Properties predicted by machine learning (not first-principles results):

| formula | space group | case | theory | remark | result |
|---|---|---|---|---|---|
| amorphous Al2O3-SiO2-MgO (41.5 mol% SiO2 and 10.4 mol% MgO, balance Al2O3) | - | - | ML-r2SCAN+rVV10 | a learned potential made the glass | mass density 2.89 g/cm3 |
| F6MgRh | P312 | - | ML-r2SCAN | - | effective mass of holes 15.2 m_0 |
| HfSnSi2O7 | C2 | Nb on Hf's site | ML-DD-RSH-CAM | further charges may be stable | ε(+/0) − E_v 2.12 eV |
| Ba3In4Si6Sr3 | I4/mmm | - | ML-HSE06 | - | predicted E_gap 0.00 eV |
| RhRuVZn | F-43m | - | ML-r2SCAN | - | predicted E_gap 0.00 eV |
| SrSi/GaN(10-10) Schottky contact | - | - | ML-r2SCAN | - | specific interface energy γ_i 0.77 J m⁻² |
| a-SiO2/(Li,La)O_x/a-HfO2 (Li:La = 75:25 in the interlayer) | - | - | ML-r2SCAN | a learned potential made the glass; this method failed a lab check; the HfO2 is largely crystalline | change in threshold voltage -0.836 V |
| a-SiO2/(C,Ge)O_x/a-HfO2 (C:Ge = 75:25 in the interlayer) | - | - | ML-r2SCAN | a learned potential made the glass; this method failed a lab check; the HfO2 is largely crystalline | change in threshold voltage -0.465 V |
| RuP3 | Pnma | - | ML-r2SCAN | - | effective mass of holes 1.08 m_0 |
| Fe6InNb | P-6m2 | - | ML-r2SCAN | - | shear modulus μ 58 GPa |
| BaF7MoZn | P2_1/c | - | ML-r2SCAN | - | ε_s 8.7 |
| CoGa(110) grown on GaTe(20-1) | - | - | ML-r2SCAN+rVV10 | this method failed a lab check | ideal work of separation 0.61 J m⁻² |
| I2Zr | P2_1/m | Se-for-I substitution | ML-r2SCAN+rVV10 with HSE06 band edges | further charges may be stable | acceptor ionization energy (0/−) 0.50 eV |
| amorphous Al53B20Ca19Si8 oxide | - | - | ML-r2SCAN+rVV10 | a learned potential made the glass | formation energy per atom -3.11 eV atom⁻¹ |
| Cu(100)/Ga4GeO8(20-1) interface | - | - | ML-r2SCAN+rVV10 with HSE06 band edges | this method failed a lab check | electron barrier height -0.09 eV |
| Ag8Ga7IrN32S32 | P2_1 | - | ML-HSE06 | - | predicted E_gap 1.95 eV |
| I4/mmm In(101) on P21/c LaVO4(010) | - | - | ML-r2SCAN+rVV10 | this method failed a lab check | ideal work of separation 0.41 J m⁻² |
| Mg2O5Sc2 | Cmcm | - | ML-r2SCAN+U | - | electron effective mass m* 1.17 m_0 |
| Ti2Rh3 | Cmcm | Rh migration by the vacancy mechanism, path: the easiest | ML-r2SCAN on a learned potential's paths | - | migration barrier E_m 1.28 eV |
| (001)-oriented Au4Cu5Ta surface | P4/mmm | - | ML-r2SCAN | - | specific surface energy 1.13 J m⁻² |
| Cd4OSe3 | Pmn2_1 | Se-on-Cd antisite, at the chemical potential limit most favorable to the defect | ML-r2SCAN with HSE06 band edges | further charges may be stable | formation energy with the Fermi level at midgap 2.04 eV |
| NdGa2(0001)/BaS(100) interface | - | - | ML-r2SCAN+rVV10 with HSE06 band edges | this method failed a lab check; 4f levels left out | electron barrier height 0.16 eV |
| AlAu11S36Y12 | Pm | - | ML-HSE06+D3 | - | formation energy per atom -1.21 eV atom⁻¹ |
| AgF6Sn | P-1 | - | ML-PBEsol | - | shear modulus μ 13.1 GPa |